Machine-learning estimates, not calculations

Task: estimate the surrogate r²SCAN+rVV10 result for P6/mmm ScB2(0001) on Fm-3m PbS(111) (remark: this method failed a lab check: work of separation).
Answer: work of separation (WoS) 2.74 J/m^2

Task: estimate the surrogate r²SCAN+rVV10 result for a rhombohedral Bi4Se3(0001)/hexagonal CdSe(0001)A stack (remark: this method failed a lab check: work of separation).
Answer: work of separation (WoS) 0.36 J/m^2